Estimated by a model fitted to DFT

With ML-estimated HSE06, we obtain for a complex of B at a Si site and substitutional Pd on the C sublattice in 4H-SiC (remark: shallow levels aren't counted) a 0/-1 charge-state transition energy above the VBM of 1.92 eV.
Calculations on a complex of Be on the Al site and substitutional Na on the Al sublattice in corundum (Al2O3) with ML-predicted HSE06 (remark: shallow levels aren't counted) yield a ε(-1/-2) above the valence band maximum of 1.92 eV.
Calculations on a single Be interstitial with the Pt_Si substitutional defect as its nearest neighbour in silicon with ML-predicted HSE06 (remark: shallow levels aren't counted) yield an energy of the +1/0 transition above the valence band top of 0.43 eV.
Calculations on Cl at an O site paired with Re substituting for Sn in rutile SnO2 with ML-HSE06 (remark: shallow levels aren't counted) yield a ε(+4/+3) referenced to the valence band edge of 1.32 eV.